Estimates only: a machine-learned model predicted what each named method would give, and no value below is a calculation or measurement. Some random noise has been added.

The interface segregation energy for the In/Ge(100) heterointerface hosting one F atom in an interstitial position (remark: an idealized interface), according to ML-estimated r2SCAN, is -1.5 eV.
The interstitial trapping energy (energy before capture minus energy after, neutral charge states throughout) that ML-estimated HSE06 assigns to interstitial Nb held at a vacancy with one S on neighbouring lattice sites in diamond-cubic Ge (Fd-3m) is 2.6 eV.
ML-estimated HSE06 pair binding energy for neutral defects (positive = bound) for the complex formed by a Sn dopant on a Si site and a Sn dopant on a Si site in zinc blende Si₀.₅Ge₀.₅ (ordered arrangement of the alloy atoms): 0.1 eV.
Question: For a monovacancy with three Ga and one As substituted in its first shell in Ge (germanium) (remark: all defects neutral), what is the overall binding energy in ML-estimated HSE06? Answer: about 3.48 eV.
Question: For the manganese-beryllium pair (Mn_Si–Be_Ge) in zinc-blende Si0.5Ge0.5 (ordered arrangement of the alloy atoms), what is the pair binding energy (neutral pair from neutral constituents, energy released on pairing) in ML-estimated HSE06? Answer: 0.31 eV.
